Estimates for ideal, clean interfaces

Formula	Method	Remark	Work of separation [J/m²]
VB(001) with a Ti$_3$InN(111) overlayer	ML-predicted r2SCAN+rVV10	-	4.6
CaMg$_2$N$_2$(10$\bar{1}$1) with a Mo$_2$C(010) overlayer	ML-predicted r2SCAN+rVV10	this method failed a lab check: work of separation	2.39
AgMg(110) on a LaAlO$_3$(10$\bar{1}$0) (rhombohedral perovskite type) substrate	ML-predicted r2SCAN+rVV10	this method failed a lab check: a work of adhesion's change between two substrates	0.94
LaCu$_2$(10$\bar{1}$1) with a PtSb(10$\bar{1}$0) overlayer	ML-predicted r2SCAN+rVV10	-	2.27